According to ML-r2SCAN+rVV10, amorphous niobium tantalum oxynitride (Nb$_{0.88}$Ta$_{0.12}$O$_{1.224}$N$_{0.851}$) (remark: a learned potential made the glass) has an average coordination number of the cations of 5.40.
At the ML-r2SCAN+rVV10 level, a-Ti$_{0.44}$Ta$_{0.33}$Ge$_{0.23}$O$_{2.17}$ (remark: a learned potential made the glass) shows an average coordination number of the cations of 5.20.
According to ML-r2SCAN+rVV10, amorphous Mg34Zn34Ba32 oxide (remark: a learned potential made the glass) has an average coordination number of the cations of 4.88.
According to ML-r2SCAN+rVV10, amorphous Si47Ge36La17 oxide (remark: a learned potential made the glass) has an average coordination number of the cations of 4.54.
At the ML-r2SCAN+rVV10 level, a-Pb$_{0.54}$Sn$_{0.46}$O$_{1.46}$ (remark: a learned potential made the glass) shows an average coordination number of the cations of 4.99.
At the ML-r2SCAN+rVV10 level, amorphous aluminum lanthanum oxynitride (Al$_{0.76}$La$_{0.24}$O$_{0.83}$N$_{0.447}$) (remark: a learned potential made the glass) shows an average coordination number of the cations of 4.76.
According to ML-r2SCAN+rVV10, a-Ge$_{0.91}$Zn$_{0.06}$Si$_{0.03}$O$_{x}$ (remark: a learned potential made the glass) has an average coordination number of the cations of 4.07.
According to ML-r2SCAN+rVV10, a-Hf$_{0.42}$Al$_{0.4}$Lu$_{0.18}$O$_{1.71}$ (remark: a learned potential made the glass) has an average coordination number of the cations of 5.63.
According to ML-r2SCAN+rVV10, amorphous N51Hf49 oxide (remark: a learned potential made the glass) has an average coordination number of the cations of 5.19.
According to ML-r2SCAN+rVV10, amorphous germanium boron oxynitride (Ge$_{0.83}$B$_{0.17}$O$_{0.712}$N$_{0.802}$) (remark: a learned potential made the glass) has an average coordination number of the cations of 4.06.
According to ML-r2SCAN+rVV10, a-Si$_{0.68}$Y$_{0.19}$Al$_{0.13}$O$_{1.84}$ (remark: a learned potential made the glass) has an average coordination number of the cations of 4.46.
According to ML-r2SCAN+rVV10, amorphous Nb59Ba17Ti16Si8 oxide (remark: a learned potential made the glass) has an average coordination number of the cations of 5.92.
At the ML-r2SCAN+rVV10 level, amorphous Co55Al45 oxide (remark: a learned potential made the glass) shows an average coordination number of the cations of 4.67.
According to ML-r2SCAN+rVV10, a-La$_{0.51}$Ta$_{0.27}$Y$_{0.22}$O$_{1.77}$ (remark: a learned potential made the glass) has an average coordination number of the cations of 6.60.
According to ML-r2SCAN+rVV10, amorphous Zn67Sn22Se11 oxide (remark: a learned potential made the glass) has an average coordination number of the cations of 4.69.
According to ML-r2SCAN+rVV10, a-La$_{0.58}$Si$_{0.42}$O$_{1.71}$ (remark: a learned potential made the glass) has an average coordination number of the cations of 5.91.
At the ML-r2SCAN+rVV10 level, a-In$_{0.38}$Ge$_{0.35}$Zn$_{0.27}$O$_{1.54}$ (remark: a learned potential made the glass) shows an average coordination number of the cations of 4.90.
According to ML-r2SCAN+rVV10, a-W$_{0.58}$Ge$_{0.42}$O$_{2.58}$ (remark: a learned potential made the glass) has an average coordination number of the cations of 4.72.
According to ML-r2SCAN+rVV10, a-Sn$_{0.62}$La$_{0.2}$Zn$_{0.18}$O$_{1.72}$ (remark: a learned potential made the glass) has an average coordination number of the cations of 5.80.
At the ML-r2SCAN+rVV10 level, amorphous Si65Ba23Fe12 oxynitride with 45% N (remark: a learned potential made the glass) shows an average coordination number of the cations of 4.90.
At the ML-r2SCAN+rVV10 level, amorphous Zr71C29 oxide (remark: a learned potential made the glass) shows an average coordination number of the cations of 5.80.
According to ML-r2SCAN+rVV10, amorphous silicon aluminum oxynitride (Si$_{0.61}$Al$_{0.39}$O$_{0.979}$N$_{0.551}$) (remark: a learned potential made the glass) has an average coordination number of the cations of 4.12.
According to ML-r2SCAN+rVV10, a-Ta$_{0.36}$Zr$_{0.3}$Hf$_{0.28}$La$_{0.06}$O$_{2.15}$ (remark: a learned potential made the glass) has an average coordination number of the cations of 6.31.
At the ML-r2SCAN+rVV10 level, a-B$_{0.93}$Ta$_{0.07}$O$_{x}$ (remark: a learned potential made the glass) shows an average coordination number of the cations of 3.41.
According to ML-r2SCAN+rVV10, amorphous Si50Pd33Ti17 oxide (remark: a learned potential made the glass) has an average coordination number of the cations of 4.36.
According to ML-r2SCAN+rVV10, a-In$_{0.35}$Sn$_{0.33}$Ba$_{0.32}$O$_{1.5}$ (remark: a learned potential made the glass) has an average coordination number of the cations of 5.84.
At the ML-r2SCAN+rVV10 level, amorphous Si90Zr10 oxynitride with 12% N (remark: a learned potential made the glass) shows an average coordination number of the cations of 4.10.
At the ML-r2SCAN+rVV10 level, amorphous zirconium bismuth oxynitride (Zr$_{0.94}$Bi$_{0.06}$O$_{0.788}$N$_{0.788}$) (remark: a learned potential made the glass) shows an average coordination number of the cations of 5.91.
At the ML-r2SCAN+rVV10 level, amorphous Ge40Ta32Mo28 oxide (remark: a learned potential made the glass) shows an average coordination number of the cations of 4.86.
According to ML-r2SCAN+rVV10, a-Zr$_{0.46}$Si$_{0.31}$Hf$_{0.23}$O$_{x}$ (remark: a learned potential made the glass) has an average coordination number of the cations of 5.58.
According to ML-r2SCAN+rVV10, a-Al$_{0.72}$Hf$_{0.19}$Si$_{0.05}$Sr$_{0.04}$O$_{1.6}$ (remark: a learned potential made the glass) has an average coordination number of the cations of 4.99.
According to ML-r2SCAN+rVV10, a-Sr$_{0.74}$Si$_{0.26}$O$_{1.26}$ (remark: a learned potential made the glass) has an average coordination number of the cations of 5.68.